Estimates, from a fitted model

Columns: ML-estimated index n; ML-estimated bulk modulus B [GPa]; ML-estimated temperature of fusion [kelvin]; ML-estimated highest phonon frequency [cm⁻¹]; ML-estimated static permittivity
K$_{3}$LaCl$_{6}$ | 1.6 17.4 939 250 6.3
Ba2CCl2O3 | 1.7 40.2 1233 1600 8.5
BeGeSb$_{2}$ (#122) | 4.0 61 995 500 14.4
CsPtSnS$_{4}$ | 2.5 21.7 1054 380 9.9
NdTmSe3 (Pnma) | 3.0 69 1789 210 19.3
TlBrO$_{4}$ | 1.8 25.9 598 830 12.0
FeSeI | 3.1 20.9 929 290 9.5
rubidium hexabromoplatinate (Rb$_{2}$PtBr$_{6}$) | 2.1 13.9 797 240 6.5
Mn(NH$_{3}$)$_{2}$Br$_{2}$ | 1.7 21.6 587 2600 6.3
Sr$_{4}$OF$_{6}$ | 1.5 73 1787 400 8.0
CuH8N2F4 | 1.5 27.2 479 2900 4.84
Se$_{3}$(SbS$_{3}$)$_{4}$ | 3.0 18.7 628 410 28.6
RbAs(HO$_{2}$)$_{2}$ (#122) | 1.5 26.5 729 2200 6.1
CsZn2Sb4ClO12 | 1.8 60 1423 850 9.0
F2O5Se2 | 1.6 15.1 306 1000 5.2
(NH$_{4}$)$_{2}$PdF$_{4}$ (#123) | 1.5 25.1 504 2800 4.54
InAs$_{0.9}$Sn$_{0.1}$ | 3.6 57 995 230 16.6
Li4BaSe2S2O11 | 1.6 39.6 924 1100 7.7
Nb0.6Ta0.4BO4 | 2.2 276 1772 1100 15.8
ZnAsH$_{3}$O$_{4}$ | 1.7 34.0 664 2500 6.5
Ca$_{3}$ZnGe$_{2}$O$_{8}$ | 1.7 94 1742 840 10.9
Sr$_{2}$MnN$_{0.3}$O$_{1.7}$Cu$_{1.5}$Se$_{2}$ | 2.7 69 1434 530 18.1
K$_{2}$Mg$_{2}$Mo$_{3}$O$_{12}$ | 1.7 35.3 1161 980 6.7
H$_{4}$S$_{4}$I$_{2}$Br$_{2}$O$_{2}$F$_{12}$ | 1.7 9.0 270 1800 5.7